Approximate values from a learned model (not calculations).

crystal & space group & system & theory & result \\
\hline
Be₃SiB₂ & Pn3̄m & (211)-oriented surface & ML-r²SCAN & E_ads of OH (r2SCAN) -1.8 eV \\
Sb₄S₃ & R3̄m & (112̄3)-oriented surface & ML-RPBE & COOH adsorption energy (RPBE) 0.2 eV \\
Fe3SnSi & C2 & (20-1) surface & an ML model of the study of adsorption in HSE06 (starting from r2SCAN's structures) & E_ads of CO (HSE06) -1.6 eV \\
Zr₃SnO₈ & I2₁2₁2₁ & (102)-oriented surface & an ML model of the study of adsorption in HSE06+D4 (starting from r2SCAN's structures) & OH adsorption energy (HSE06+D4) 1.1 eV \\
CePt₂P₂ & I4/mmm & (103)-oriented surface & ML-r²SCAN & E_ads of CH₃ (r2SCAN) 0.5 eV \\
MoMg₂ & Fddd & (131)-oriented surface & ML-RPBE & DFT-RPBE adsorption energy E_ads of N -1.2 eV \\
La₂NiS₄ & Cmce & (100)-oriented surface & ML-RPBE & DFT-RPBE adsorption energy E_ads of N 1.6 eV \\
NiPd3Zn3As & Pm & (011) surface & ML-RPBE & DFT-RPBE adsorption energy E_ads of H -0.1 eV \\
DyAlB₄ & P6/mmm & (213̄0)-oriented surface & ML-RPBE & DFT-RPBE adsorption energy E_ads of S -2.5 eV \\
InGaAs2 & P-4m2 & (112) surface & ML-RPBE & DFT-RPBE adsorption energy E_ads of H 0.6 eV \\
Ba₅HgTa₂₄O₆₆ & P321 & (112̄1)-oriented surface & ML-r²SCAN & ΔE_O* (r2SCAN) 2.2 eV \\
Y₅Sc₃S₈ & R3̄m & (101̄4)-oriented surface & ML-RPBE & DFT-RPBE adsorption energy E_ads of C 3.5 eV \\